Estimates for ideal, clean interfaces

{"formula": "hexagonal MoS2(0001) deposited on rhombohedral KPrS2(0001)", "xc": "surrogate r2SCAN+rVV10", "work of separation [J/m²]": 0.3}
{"formula": "hexagonal TaS2(0001) deposited on tetragonal GeO2(100)", "xc": "surrogate r2SCAN+rVV10", "remark": "this method failed a lab check: work of separation", "work of separation [J/m²]": 0.3}
{"formula": "CsCl-type ThTe(100) deposited on L12 CuAu3(100)", "xc": "surrogate r2SCAN+rVV10", "work of separation [J/m²]": 3.8}
{"formula": "cubic TaN(100) deposited on tetragonal Si3Ge(110) [diamond structure (100)]", "xc": "surrogate r2SCAN+rVV10", "remark": "this method failed a lab check: work of separation", "work of separation [J/m²]": 1.9}
{"formula": "cubic ThN(100) deposited on cubic SrHg(100)", "xc": "surrogate r2SCAN+rVV10", "work of separation [J/m²]": 1.5}
{"formula": "rhombohedral TlSbTe2(0001) deposited on rhombohedral NaYS2(0001)", "xc": "surrogate r2SCAN+rVV10", "work of separation [J/m²]": 0.6}
{"formula": "cubic V3Si(110) deposited on rhombohedral RbHoS2(10-11)", "xc": "surrogate r2SCAN+rVV10", "remark": "this method failed a lab check: work of separation", "work of separation [J/m²]": 1.8}
{"formula": "L12 ThRh3(100) deposited on cubic ScSe(100)", "xc": "surrogate r2SCAN+rVV10", "work of separation [J/m²]": 3}
{"formula": "hexagonal TaSi2(0001) deposited on rhombohedral RbTbSe2(10-11)", "xc": "surrogate r2SCAN+rVV10", "remark": "this method failed a lab check: work of separation", "work of separation [J/m²]": 0.8}
{"formula": "Pbam Ru5Si3(100) on R-3m CaGa2As2(10-14)", "xc": "surrogate r2SCAN+rVV10", "remark": "this method failed a lab check: work of separation", "work of separation [J/m²]": 2.5}
{"formula": "Fm-3m Pt(111) on Pm-3m HoRh(100)", "xc": "surrogate r2SCAN+rVV10", "work of separation [J/m²]": 4.5}
{"formula": "tetragonal Hf2Ge(211) deposited on fcc Cu(111)", "xc": "surrogate r2SCAN+rVV10", "work of separation [J/m²]": 3.3}
{"formula": "Sr(111) on B-ended HfB2(0001) (aluminium diboride structure)", "xc": "surrogate r2SCAN+rVV10", "remark": "this method has passed no lab check, and failed one on pairs that react", "work of separation [J/m²]": 3.2}
{"formula": "rhombohedral Bi(0001) deposited on tetragonal BaO2(001)", "xc": "surrogate r2SCAN+rVV10", "remark": "this method failed a lab check: work of separation", "work of separation [J/m²]": 0.4}
{"formula": "orthorhombic BeSiN2(010) deposited on 4H-CdBr2(0001) [4H polytype]", "xc": "surrogate r2SCAN+rVV10", "work of separation [J/m²]": 0.3}
{"formula": "Cr(110) on KCl(001) (rock salt structure)", "xc": "surrogate r2SCAN+rVV10", "remark": "this method failed a lab check: a work of adhesion's change between two substrates", "work of separation [J/m²]": 0.5}
{"formula": "P6/mmm YB2(11-20) on Pm-3m PaIr3(110)", "xc": "surrogate r2SCAN+rVV10", "work of separation [J/m²]": 5.2}
{"formula": "Pt-terminated delafossite-type PtCoO2(0001) with a Ce(001) overlayer", "xc": "surrogate r2SCAN+rVV10", "remark": "this method has passed no lab check, and failed one on pairs that react", "work of separation [J/m²]": 5.7}
{"formula": "tetragonal CdSnAs2(110) deposited on cubic InP(110)", "xc": "surrogate r2SCAN+rVV10", "work of separation [J/m²]": 1.5}
{"formula": "fcc Cu(100) deposited on cubic Nb3Sn(100)", "xc": "surrogate r2SCAN+rVV10", "work of separation [J/m²]": 3.2}
{"formula": "R-3m Bi2Te3(0001) on P-3m1 HfSe2(0001)", "xc": "surrogate r2SCAN+rVV10", "work of separation [J/m²]": 0.2}
{"formula": "tetragonal SnO2(100) deposited on cubic YNiBi(110)", "xc": "surrogate r2SCAN+rVV10", "work of separation [J/m²]": 1.8}
{"formula": "tetragonal BaCu2O2(100) deposited on trigonal MgBe2N2(0001)", "xc": "surrogate r2SCAN+rVV10", "work of separation [J/m²]": 1}
{"formula": "BaO-terminated cubic perovskite-type BaSnO3(001) with a Nb(110) overlayer", "xc": "surrogate r2SCAN+rVV10", "remark": "this method failed a lab check: a work of adhesion's change between two substrates", "work of separation [J/m²]": 1.1}